Throughout this document, values are a machine-learned model's estimates of what the named functional would produce, not calculations or measurements. Some random noise has been added.

The predicted binding energy of the complex for neutral defects (isolated defects minus complex) for Cr at an interstitial site neighboring a substitutional N impurity (Cr_i–N_Si) in elemental silicon-I, using estimated HSE06, is 2.23 eV.
The value we adopt for the estimated HSE06 Eb (neutral defects, energy cost of separating the pair) of substitutional Ta on the Ge site neighboring Fe at an interstitial site in zinc blende Si0.5Ge0.5 (F-43m, modeled as an ordered alloy) is 1.2 eV.
The estimated r²SCAN interface segregation energy (referenced to the dopant inside the semiconductor, negative if the best interface site attracts it) for selenium at a site normally held by Si at the boundary between Si(110) and a film of TiCu2Al (remark: an idealized interface) is about -2.5 eV.
Estimated r²SCAN predicts the relaxed work of separation (impurity left on the energetically preferred surface) for the Ca(111)/Sc2O3(110) (bixbyite type) interface after the addition of 1.3e15 atoms/cm² of hydrogen (remark: not checked against measurements) to be 1.3 J/m^2.
The estimated HSE06 value of the incremental binding energy (separate cluster and interstitial minus the combined complex, all neutral) for a vacancy decorated with one As on adjacent substitutional sites in α-Ge after capturing a single carbon interstitial is 3.9 eV.
We consider an extra vanadium atom between lattice sites at the interface of HfGe2 (C49) on Si(001) (remark: an idealized interface), for which the estimated r²SCAN interface segregation energy is -1.49 eV.
For hydrogen at an interstitial site at the interface of Cd (hcp) on Si(111) (remark: an idealized interface), the segregation energy per dopant atom at the estimated r²SCAN level of theory is -1.0 eV.
Based on estimated r²SCAN, the interfacial segregation energy for TiNi2Ga (relaxed from COD 1522461) on Si(111) with a substitutional boron atom at the interface (remark: an idealized interface) is estimated at -0.4 eV.
